## YbB2H2 [P-3m1], (01-11) surface
ML-RPBE results
adsorption energy of O by RPBE: -1.18 eV

## Ba2AlWO6 [I4/mmm, tetragonal]
ML-r²SCAN+U results
bulk modulus: 173 GPa

## ZnAl2ZrN4 [P-1, triclinic]
ML-r²SCAN results
electronic permittivity by r2SCAN: 5.63

## CsBaBeBr5 [P-1, triclinic]
ML-r²SCAN+rVV10 results
formation energy: -1.95 eV/atom

## Zn0.41Ge0.36In0.23O1.48 glass
ML-r²SCAN+rVV10 results
remark: a learned potential made the glass
Young's modulus: 87 GPa

## AuTc–amorphous HfO2 interface
ML-r²SCAN results
remark: a learned potential made the glass; this method failed a lab check
effective work function: 4.56 eV

## PdAl2Te4 [I4/m, tetragonal], temperature: 300
ML-r²SCAN+rVV10 results
mean lattice thermal conductivity with one isotope of each element at 300 K by the Boltzmann equation in r2SCAN: 6.1 W/(m K)

## Bi2MnF8 [P3, trigonal]
ML-r²SCAN+U results
shear modulus: 26.1 GPa

## Nb on InGaAs2(110)
ML-r²SCAN results
interface energy: 0.09 J/m²

## Ta4SnB3 [P63/mmc], (10-14) surface
ML-r²SCAN results
surface energy: 2.58 J/m2

## stack with a mixed oxide of rubidium (75%) and cerium (25%) between amorphous SiO2 and amorphous HfO2
ML-r²SCAN results
remark: a learned potential made the glass; this method failed a lab check; the HfO2 is largely crystalline
threshold shift: -1.559 V

## Si3S4 [I-42m, tetragonal], (1 0 2) facet, from the bulk band edges
ML-r²SCAN+rVV10 results
ionization energy: 5.87 eV

## lanthanum zirconium oxynitride glass (La0.79Zr0.21O1.108N0.331)
ML-r²SCAN results
remark: a learned potential made the glass
static dielectric constant: 27.4

## ScZnAlGe2 [P3m1, trigonal]
ML-r²SCAN results
bulk modulus: 82 GPa

## TaRh3/GaN(10-10)
ML-r²SCAN with HSE06 band edges results
remark: this method failed a lab check
electron barrier: 1.11 eV

## AlF3(01-12) deposited on AgScO2(01-12)
ML-r²SCAN+rVV10 with HSE06 band edges results
valence offset (film less substrate): -5.00 eV

## ZnAl2GeN4 [I-42m, tetragonal]
ML-r²SCANh results
electronic permittivity: 4.66

## GdZr2Co2FeSb3 [P-42m]
ML-r²SCAN results
shear modulus: 70 GPa

## CaLaIrSn [Pnma, orthorhombic]
ML-PBEsol + spin-orbit coupling results
phonon-limited resistivity at 300 K: 124 μΩ cm

## Cu3Au(111) on rutile-structured SiO2(110)
ML-r²SCAN+rVV10 with HSE06 band edges results
electron barrier: 3.37 eV

## R-3m RbDyO2(0001) on Ima2 Ca2Al2O5(010)
ML-r²SCAN+rVV10 with HSE06 band edges results
remark: 4f levels left out
valence offset (film less substrate): 3.80 eV

## RaLi2NpTl2S5 [P-1, triclinic]
ML-r²SCAN results
static dielectric constant: 18.6

## GaAu [Pm-3m, cubic], gold–gallium anti-site defect pair, charge: 0
ML-r²SCAN results
energy to exchange two nearby atoms: 0.36 eV

## RbNbO3 [P-1], Rb and Nb on each other's sites, charge: 0
ML-r²SCAN results
energy to exchange two nearby atoms: 3.93 eV

## Y8SiTe3Al3 [R-3m]
ML-HSE results
predicted band gap: 0.00 eV

## Ba0.5Ca0.5Zr0.75Hf0.25O3/Ba0.5Sr0.5Sn0.5Ti0.5O3 on Sr0.5Pb0.5HfO3(001)
an ML model of a dielectric-dependent hybrid + spin-orbit coupling results
remark: this method failed a lab check
hole barrier from the first layer into the second: -0.29 eV

## CuZn on ZnS(110)
ML-r²SCAN results
interface energy: 1.09 J/m²

## LiCaLuMgS4 [P-1, triclinic]
ML-r²SCAN results
remark: without LO-TO splitting
highest zone-center phonon frequency: 354 cm-1

## CrAuS2 [R-3m, rhombohedral], O_S center
an ML model of the study of a defect (r²SCAN, against HSE06's band edges, with one trapped carrier's self-interaction removed) results
remark: further charges may be stable
defect's formation energy in mid-gap, under the growth that favours it: 1.21 eV

## In0.4375Ga0.5625As/InP heterostructure (substrate: In0.25Ga0.75As(001))
ML-HSE06 + spin-orbit coupling results
remark: this method failed a lab check
hole barrier from the first layer into the second: 0.43 eV

## ScAlO3(100)/Sc5Si3(10-10)
ML-r²SCAN+rVV10 results
remark: this method failed a lab check
work of separation: 2.24 J/m²

## YCu5/Si(001), with P segregated at the interface
ML-r²SCAN results
interface energy: 0.27 J/m²